Estimates from a network trained on simulations for real and hypothetical materials:

formula  symmetry  functional  optical dielectric constant
yttrium thorium gallium sulfide (Y₂Th₃Ga₆S₁₅)  P4/mbm, tetragonal  ML-r²SCANh  6.72
HgBi₆O₄(AsO₄)₄  P-1, triclinic  ML-HSE  4.42
RaAlGeH  P3  ML-r²SCAN  12.8
calcium barium oxide (CaBa₂O₃)  Pmmn, orthorhombic  ML-HSE06, on the structure from r²SCAN+U+rVV10  3.62